A fitted model's guesses

[ML-r²SCAN] tetragonal SnPd6Mn (P4/mmm, #123): imaginary permittivity ε″ at 633 nm = 26.5
[ML-r²SCAN] orthorhombic Mo6W5Nb (Immm, #71): imaginary permittivity ε″ at 633 nm = 26.7
[ML-r²SCAN] CaRhTaGa (R3m): imaginary permittivity ε″ at 633 nm = 15.2
[ML-r2SCAN+rVV10] orthorhombic La4AsTeO2 (Imma, #74): imaginary permittivity ε″ at 633 nm = 3.1
[ML-r²SCAN] hexagonal Ga3VY3O2 (P-62m, #189): imaginary permittivity ε″ at 633 nm = 18.5
[ML-r²SCAN] tetragonal AlNi2Ag5 (P4/mmm, #123): imaginary permittivity ε″ at 633 nm = 14.6
[ML-r²SCAN] monoclinic Ga2Zr5La2Ca4O5 (C2/m, #12): imaginary permittivity ε″ at 633 nm = 14.3
[ML-r²SCAN] hexagonal SnFe2La (P63/mmc, #194): imaginary permittivity ε″ at 633 nm = 15.4
[ML-r2SCAN+rVV10] Cr2MoS6 (Amm2): imaginary permittivity ε″ at 633 nm = 8.3
[ML-r²SCAN] ScRh2Si (I4/mmm): imaginary permittivity ε″ at 633 nm = 16.5
[ML-r²SCAN] tetragonal NiAlGe2 (P4/mmm, #123): imaginary permittivity ε″ at 633 nm = 27.9
[ML-r²SCAN] tetragonal AgAu5Ca4 (P4/mmm, #123): imaginary permittivity ε″ at 633 nm = 10.4